Predictions of a model fitted to DFT for possibly hypothetical materials:

ML-r²SCAN+rVV10 predicts that MgF2 (110)/CaMg2Sb2 (0001) has an interface dipole of 0.1 eV.
ML-r²SCAN+rVV10 gives Pm-3m RbHgF3(100) on R-3m Sr3P2O8(0001) an interface dipole of 1.4 eV.
ML-r²SCAN+rVV10 predicts that RuAl (110)/NdAlO3 (10-14) has an interface dipole of 0.8 eV.
ML-r²SCAN+rVV10 gives TiAl3 (112)/TlAsS2 (001) an interface dipole of -0.2 eV.